Estimates, from a fitted model

# ML-estimated elastic constant c11 [GPa]; ML-estimated energy of formation [eV/atom]
Mg0.99H2Mn0.01O2 is 159 -1.92
LiRbCl2 is 38.7 -2.19
TlY0.2Ce0.8Se2 is 74 -1.53
PrZn6As5 is 123 -0.48
Ti0.98Nb0.02C0.98 is 512 -0.97
F2 is 6.3 -0.22
Cs2ZrCl4Br2 is 22.8 -2.20
LaFe4Si8 is 296 -0.43